Surrogate-model predictions

ML-HSE06 predicts that Na on Ga's site next to interstitial F in cubic GaP (remark: shallow levels aren't counted) has a location of ε(-1/-2) above the valence band edge of 1.12 eV. ML-predicted HSE06 predicts that a nearest-neighbor pair of substitutional Si on the Al sublattice and Mn substituting for Al in θ-Al2O3 [C2/m] (remark: shallow levels aren't counted) has a (0/-2) level measured from the valence band maximum of 6.53 eV. estimated HSE06 predicts that S substituting for O adjacent to a single Na atom replacing Si in α-quartz SiO2 (remark: shallow levels aren't counted) has an energy of the +2/+1 transition above the valence band top of 2.11 eV. surrogate HSE06 predicts that Mg on Al's site next to interstitial Ni in wurtzite AlN (remark: shallow levels aren't counted) has a (+1/0) level measured from the valence band maximum of 1.82 eV.